Estimated by a model fitted to DFT

Cr₅B₃(112) grown on Li₃N(112̄0)
functional: estimated r²SCAN+rVV10
remark: this method failed a lab check: work of separation
work of separation: 3.3 J m-2

α-W(111) grown on B₆O(101̄1)
functional: estimated r²SCAN+rVV10
remark: this method failed a lab check: work of separation
work of separation: 3.6 J m-2

cubic La(100) grown on TaO₂(100)
functional: estimated r²SCAN+rVV10
work of separation: 1.7 J m-2

Ir₄Si₅(101̄) grown on HfB₂(0001)
functional: estimated r²SCAN+rVV10
work of separation: 4.7 J m-2

Pd(110) grown on Rb₂Se(110)
functional: estimated r²SCAN+rVV10
remark: this method failed a lab check: work of separation
work of separation: 1.3 J m-2

YPd₃(111) grown on Ir(111)
functional: estimated r²SCAN+rVV10
work of separation: 3.8 J m-2

Pmmn CuTe(001) on Pbca ZnSb(010)
functional: estimated r²SCAN+rVV10
remark: this method failed a lab check: work of separation
work of separation: 0.3 J m-2

TaN(112̄0) [P6̄2m] grown on Ta₄AlC₃(0001)
functional: estimated r²SCAN+rVV10
work of separation: 4.4 J m-2